N migration by the vacancy mechanism in GaYN2 [P3m1] (charge: -3, path: the easiest) was studied in ML-HSE06 on a learned potential's paths, where its barrier height for migration equals 1.62 eV.

V(Al) migration in SrZrAl2O6 [P1] (ion charge: 3, path: the easiest) was studied in ML-r2SCAN on a learned potential's paths, where its barrier height for migration equals 2.05 eV.

Interstitial calcium diffusion in CaHfWO6 [P-31c] (ion charge: 2, path: the easiest) was studied in ML-r2SCAN+rVV10 on a learned potential's paths, where its barrier height for migration equals 1.20 eV.

V(Ra) migration in RaSrO2 [R-3m] (ion charge: 2, path: the easiest) was studied in ML-r2SCAN on a learned potential's paths, where its barrier height for migration equals 1.13 eV.

V(Cu) migration in CuP2 [P21/c] (ion charge: 2, path: the easiest) was studied in ML-r2SCAN on a learned potential's paths, where its barrier height for migration equals 0.99 eV.

Within ML-r2SCAN on a learned potential's paths, La migration by the vacancy mechanism in LaInO3 [Pnma] (charge: 3, path: the easiest) is found to have a barrier height for migration of 3.08 eV.

V(N) migration in InTi4N3 [P63/mmc] (path: the easiest) was studied in ML-r2SCAN on a learned potential's paths, where its barrier height for migration equals 3.69 eV.

Within ML-HSE06 on a learned potential's paths, V(Bi) migration in Bi2NiSnO6 [P21/c] (ion charge: 2, path: the easiest) is found to have a barrier height for migration of 2.77 eV.